ordered Mg$_{0.25}$Zn$_{0.75}$Te (I$\bar{4}$2m, no. 121), neutral V$_{\mathrm{Te}}$ center, μ_Te at the Te-rich limit / ML-r2SCAN+rVV10 / E$_{f}$ (unrelaxed) 4.4 eV
Sc$_{2}$BiS (Pbcm, no. 57) / ML-r2SCAN+rVV10 / reflectivity at 650 nm 41 %
Sr$_{6}$Ca$_{5}$Y$_{5}$Pd$_{4}$Au$_{20}$ (Cmmm, no. 65) / ML-r2SCAN meta-GGA / stiffness coefficient c$_{11}$ 106 GPa
Na$_{2}$SrNpCl$_{8}$ (P2/m, no. 10) / ML-r2SCAN meta-GGA / non-SOC r2SCAN band gap 1.7 eV